Values estimated by a neural network for real and hypothetical materials (not calculations).

Crystal  Symmetry  Case  Method  Remark  Result
CdSe  P63mc  interstitial H  an ML model of the study of a defect (r²SCAN, against HSE06's band edges)  further charges may be stable  defect formation energy E_f (EF at midgap, most favorable chemical potentials) 1.42 eV
ZrC(100)/monolayer ZrSe₂  -  -  ML-r²SCAN+rVV10  -  work per unit area to rigidly separate the interface 0.80 J m-2
PdBa₆O₈  #225  barium diffusion via vacancies, ion charge: 2, path: the easiest  ML-HSE06 on a learned potential's paths  -  migration energy ΔEm 1.04 eV
Mg4Rh6CuGe6  Im-3m  -  ML-DFT-r2SCAN  -  predicted bandgap energy 0.00 eV
PbHgSr  #186  mercury–lead anti-site defect pair, charge: 0  ML-DFT-r2SCAN  -  swap energy ΔE_swap for two nearby atoms 0.25 eV
Lu2Sn2O7  Fd-3m  Lu migration by the vacancy mechanism, charge: 3, path: the easiest  ML-r²SCAN on a learned potential's paths  -  migration energy ΔEm 2.64 eV
HfGe/In₂AsP(110) metal-semiconductor junction  -  -  ML-DFT-r2SCAN  -  interfacial energy 0.57 J m-2
MnCoRb₂Cl₆  #1  -  ML-r²SCAN+U+rVV10  -  hole mass 5.1 m0
Hf5Si3 on Si(111), with segregated O  -  -  ML-r²SCAN with HSE06 band edges  this method failed a lab check  electron Schottky barrier 0.44 eV
I4₁/a SrWO₄(001)/Fm-3m Li₂S(111) heterostructure  -  -  ML-r²SCAN+rVV10 with HSE06 band edges  -  valence band offset of the film with respect to the substrate -2.83 eV
(001)-oriented InPbBr₃ surface  #11  -  ML-r²SCAN+rVV10  -  γ_surf 0.18 J m-2
I-42d CuInS2(110) on P63/mmc MoTe2(0001)  -  -  ML-r²SCAN+rVV10 with HSE06 band edges  -  valence band offset of the film with respect to the substrate -0.34 eV
Fm-3m LaMg₃(110) with an Ia-3 Dy₂O₃(110) overlayer  -  -  ML-r²SCAN+rVV10  this method failed a lab check  work of separation per unit area 1.46 J m-2
I-42d CdSnAs₂(101) with a Fm-3m NdTe(100) overlayer, fit 2  -  -  ML-r²SCAN+rVV10  this method failed a lab check  work of separation per unit area 1.02 J m-2
SrSnO3/PbHfO3 on Sr0.5Ca0.5HfO3(001)  -  -  an ML model of a dielectric-dependent hybrid + spin-orbit coupling  this method failed a lab check  conduction band offset of the second layer with respect to the first layer 0.52 eV
GeBiSbTe2Se2  Cc  -  ML-DFT-r2SCAN  -  αV/3 at 300 K 16.5 10⁻⁶/K
Pt(100)/monolayer BiOI  -  -  ML-r²SCAN+rVV10  -  work per unit area to rigidly separate the interface 0.97 J m-2
film of Pb(001) on MgO(001)  -  -  ML-r²SCAN+rVV10  this method failed a lab check  interface separation energy 0.38 J m-2
film of Ag(001) on Zr-terminated CaZrO₃(010)  -  -  ML-r²SCAN+rVV10 with HSE06 band edges  -  electron Schottky barrier 2.21 eV
Co₄Ti₃ScBa₁₂O₂₄  #146  -  ML-DFT-r2SCAN  -  ion-clamped dielectric constant 4.68
MgZn3S4  R3c  -  ML-DFT-r2SCAN  -  predicted bandgap energy 2.91 eV
double perovskite RuHoSr₂O₆  -  T/K = 300  ML-DFT-r2SCAN  -  phonon thermal conductivity of the isotopically pure crystal 3.3 W/(m·K)
LiPbAlSe3  Cc  (101) surface  ML-DFT-r2SCAN  -  ionisation energy 5.65 eV
Tl₃SbS₃  #160  -  ML-DFT-HSE06  -  ion-clamped dielectric constant 8.6
Ga₃V₂AlTi₂N₁₀  #1  -  ML-DFT-r2SCAN  -  CBM effective mass 1.25 m0
Ti4GeB2N2  P-6m2  -  ML-DFT-r2SCAN  -  predicted bandgap energy 0.00 eV
TaCuLi₂Te₂S₂  #35  -  ML-DFT-HSE06  -  formation energy per atom -0.91 eV/atom
RbOH  Cmcm  -  ML-r²SCAN+rVV10  -  CBM effective mass 0.46 m0
(001)-oriented Ge₃Ga surface  #59  -  ML-DFT-r2SCAN  -  F adsorption energy (r2SCAN) -0.74 eV
BeSi₄S₉  #136  -  ML-DFT-r2SCAN  without LO-TO splitting  highest Γ-point phonon frequency 666 1/cm
a-GeO₁.₆₆N₀.₂₂₆  -  -  an ML model of a learned potential  -  specific mass 3.43 g/cm3
(111)-oriented calcium indate surface  #227  -  ML-r²SCAN+U  -  γ_surf 1.48 J m-2